ML-DFT-r2SCAN gives a neutral niobium-site vacancy (VNb) in MgNbSb (F4̄3m, cubic) (niobium-rich environment) an energy of formation of 0.0 eV.